Crystal & Theory & Remark & Result \\
\hline
PdIn on Si(111) & ML-r²SCAN & - & specific interface energy γ$_{i}$ 0.50 J m-2 \\
Im-3m Mo(100) on top of Cmcm Ta$_{3}$N$_{5}$(001) & ML-r2SCAN+rVV10 & this method failed a lab check & work of separation 3.87 J m-2 \\